Surrogate-model predictions

rhombohedral LaAlO3, F_O-Ti_Al pair; surrogate HSE06 (remark: shallow levels aren't counted); transition level below conduction band (+1/0) 0.02 eV
cubic CeO2, phosphorus atom occupying a cerium site beside magnesium in place of one cerium atom; estimated HSE06 (remark: shallow levels aren't counted); transition level below conduction band (-1/-3) 0.29 eV
hexagonal La2O3, Zn at a La site next to a Mn atom at an interstitial site; surrogate HSE06 (remark: shallow levels aren't counted); charge transition level (+4/+3) below the conduction band minimum 4.4 eV
ZrSiO4 (I41/amd), complex of Ge at a Zr site and Si in place of one Zr atom; ML-predicted HSE06 (remark: shallow levels aren't counted); ε(+2/+1) measured down from the conduction band edge 6.28 eV